At the ML-r2SCAN meta-GGA level, BaCaErGeAu₃ [#111] shows an optical dielectric constant (real part, 633 nm) of -1.4.

According to ML-r2SCAN meta-GGA, PtSbAuNi [#99] has an optical dielectric constant (real part, 633 nm) of -6.2.

According to ML-r2SCAN meta-GGA, Ni₁₀VMgYTe [#65] has an optical dielectric constant (real part, 633 nm) of -8.9.

At the ML-r2SCAN meta-GGA level, CaSbAu [#129] shows an optical dielectric constant (real part, 633 nm) of 16.1.

According to ML-r2SCAN meta-GGA, Sc4Ru3Pd [I4/mmm] has an optical dielectric constant (real part, 633 nm) of -1.0.

At the ML-r2SCAN meta-GGA level, AuPt₅Mg₆ [#65] shows an optical dielectric constant (real part, 633 nm) of -10.3.

At the ML-r2SCAN meta-GGA level, MnTa₃B₇ [#63] shows an optical dielectric constant (real part, 633 nm) of -6.3.

At the ML-r2SCAN meta-GGA level, Zn₃Pt₂Ba [#12] shows an optical dielectric constant (real part, 633 nm) of -8.7.

At the ML-r2SCAN meta-GGA level, PtPd₈In₄La₄CaSr₂ [#63] shows an optical dielectric constant (real part, 633 nm) of -2.5.

According to ML-r2SCAN meta-GGA, Au₅Pd₂La₄ [#10] has an optical dielectric constant (real part, 633 nm) of -2.2.

At the ML-r2SCAN meta-GGA level, In₂Al₃Mn₁₃Ti₈MgP₈ [#12] shows an optical dielectric constant (real part, 633 nm) of 2.2.

At the ML-r2SCAN meta-GGA level, Ba10La2Sc3In3Ag3 [P-6m2] shows an optical dielectric constant (real part, 633 nm) of -3.8.

At the ML-r2SCAN meta-GGA level, Ti₄MgN₄ [#87] shows an optical dielectric constant (real part, 633 nm) of -6.0.

At the ML-r2SCAN meta-GGA level, Ge₆Bi₂TeRu₃ [#194] shows an optical dielectric constant (real part, 633 nm) of 11.0.

According to ML-r2SCAN meta-GGA, Zr₂Nb₂C₃ [#12] has an optical dielectric constant (real part, 633 nm) of 3.5.

At the ML-r2SCAN meta-GGA level, Sc2NiSnGe [P422] shows an optical dielectric constant (real part, 633 nm) of 4.6.